Output of a DFT surrogate for known or invented materials (not first-principles results):

| crystal | space group | method | plasma frequency [eV] |
|---|---|---|---|
| Ga5Fe5TcIr | P4/mmm | ML-r²SCAN | 3.06 |